# Machine-learning estimates for real and hypothetical materials (not calculations)

ML-HSE06 run on Cs2Li3In4RhO10 (space group R-3) finished: electronic permittivity = 3.85
ML-r2SCAN+rVV10 run on P42/mnm MgF2(110) on Pnma SrZrO3(010) (remark: this method failed a lab check) finished: work of separation = 1.12 J/m²
ML-r2SCAN run on TaO(AsO4) (space group P2_12_12_1), (001) face finished: ionization potential = 8.80 eV
ML-r2SCAN+rVV10 run on C6F6(201) surface (space group P2_1/c) finished: surface energy = 0.14 J/m²